Machine-learning estimates, not calculations

## RuAl(110)/AgAlSe2(101) stack
ML-estimated r²SCAN+rVV10 results
remark: this method failed a lab check: work of separation
work of interfacial separation: 1.65 J/m^2

## Fm-3m LaTe(100) on P213 CoSi(100)
ML-estimated r²SCAN+rVV10 results
work of interfacial separation: 2.23 J/m^2